These calculated values have been blurred a little, so none is exact

crystal & space group & case & functional & remark & result \\
\hline
monoclinic HfO2 & P21/c & substitutional barium on the hafnium sublattice next to calcium on the hafnium site & approximate HSE06 & the host may rearrange around Ba_Hf–Ca_Hf(-2); the host may rearrange around Ba_Hf(0) & defect-pair binding energy for Ba_Hf(0) + Ca_Hf(-2) → Ba_Hf–Ca_Hf(-2) 1.16 eV \\
beta-Ga2O3 & - & Ti_Ga substitutional defect with a single Hf atom replacing Ga as its nearest neighbour & approximate HSE06 & - & complex binding energy with E_F at the conduction band's bottom -0.4 eV \\